glassy Al18.3La10.1Si4.9Ta4.1O62.6 was studied in an ML model of a learned potential, where its density (d) equals 4.6 g/cc. Within an ML model of a learned potential, amorphous Si82Ti18 oxynitride with 35% N is found to have a density (d) of 2.8 g/cc. Within an ML model of a learned potential, amorphous Ge29Si13Se46Te12 is found to have a density (d) of 4.2 g/cc. Within an ML model of a learned potential, glassy gallium-germanium-silicon-sulfur (12 at.% Ga, 10 at.% Ge, 4 at.% Si and 74 at.% S) is found to have a density (d) of 2.4 g/cc. glassy germanium-tellurium-selenium (30 at.% Ge, 13 at.% Te and 57 at.% Se) was studied in an ML model of a learned potential, where its density (d) equals 4.2 g/cc. Within an ML model of a learned potential, glassy silicon-antimony-tellurium-sulfur (5 at.% Si, 6 at.% Sb, 73 at.% Te and 16 at.% S) is found to have a density (d) of 5.2 g/cc. glassy silicon-arsenic-antimony-phosphorus (8 at.% Si, 7 at.% As, 8 at.% Sb and 77 at.% P) was studied in an ML model of a learned potential, where its density (d) equals 3.2 g/cc. glassy gallium-antimony-tellurium-selenium (13 at.% Ga, 12 at.% Sb, 49 at.% Te and 26 at.% Se) was studied in an ML model of a learned potential, where its density (d) equals 5.4 g/cc. glassy Si19Sc8.5Ti4.9La2.8O64.8 was studied in an ML model of a learned potential, where its density (d) equals 3.1 g/cc. Within an ML model of a learned potential, glassy Si17.5Mg16.3Al6O60.2 is found to have a density (d) of 2.6 g/cc. Within an ML model of a learned potential, glassy germanium-silicon-tellurium-sulfur (64 at.% Ge, 12 at.% Si, 13 at.% Te and 11 at.% S) is found to have a density (d) of 4.5 g/cc. Within an ML model of a learned potential, glassy gallium-germanium-silicon-arsenic-selenium (26 at.% Ga, 32 at.% Ge, 20 at.% Si, 10 at.% As and 12 at.% Se) is found to have a density (d) of 4.6 g/cc. Within an ML model of a learned potential, glassy arsenic-selenium (39 at.% As and 61 at.% Se) is found to have a density (d) of 4.2 g/cc. amorphous Si13S87 was studied in an ML model of a learned potential, where its density (d) equals 1.8 g/cc. Within an ML model of a learned potential, glassy Si14.5La13.8Sr11O60.7 is found to have a density (d) of 4.6 g/cc. Within an ML model of a learned potential, glassy germanium-silicon-tellurium-selenium (32 at.% Ge, 9 at.% Si, 38 at.% Te and 21 at.% Se) is found to have a density (d) of 4.7 g/cc.